the junction between Al0.0625Ga0.9375As0.3125P0.6875 and AlP, (110) orientation, at the in-plane lattice constant of In0.125Ga0.875P was studied in ML-HSE06 + spin-orbit coupling (remark: this method failed a lab check), where its CBM of AlP relative to Al0.0625Ga0.9375As0.3125P0.6875 equals -0.56 eV.

the junction between SiGe (Ge fraction 0.40625) and SiGe (Ge fraction 0.5), (001) orientation, at the in-plane lattice constant of GaAs was studied in ML-HSE06 + spin-orbit coupling (remark: this method failed a lab check), where its CBM of Si0.5Ge0.5 relative to Si0.59375Ge0.40625 equals 0.10 eV.